Estimates, from a fitted model

Columns: ML-estimated thermal conductivity [W/(cm K)]; ML-estimated Debye temperature [kelvins]
HgLiAs3O9: 0.023 334
Rb2Sn3(SbO5)2: 0.018 356
Te0.6S0.4: 0.016 162
TeBr4: 0.0054 113
BaGeS3: 0.011 227
RbAs2Os2: 0.09 204
ErTa0.27Nb0.73O4: 0.025 429
triclinic Te0.35S0.65 (space group P1): 0.017 173